- La8LuSc5Ga2O24 [P-1]: ML-r2SCAN electronic permittivity 4.6
- NaY(CO3)Br2 [Pnma]: ML-r2SCAN electronic permittivity 2.8
- NaZn2InTe4 [I-42m]: ML-r2SCAN electronic permittivity by r2SCAN 7.1
- HgZnTeSe [R3m]: ML-r2SCAN electronic permittivity by r2SCAN 10
- NbCoPb [F-43m]: ML-HSE06 electronic permittivity 22
- Sr3Hf2TiO9 [P-3m1]: ML-r2SCAN electronic permittivity by r2SCAN 4.5
- Ti3SnS15O5 [Cmcm]: ML-r2SCAN and r2SCAN+rVV10 electronic permittivity 5.7
- SrNiF6 [R-3]: ML-HSE06 electronic permittivity 2.6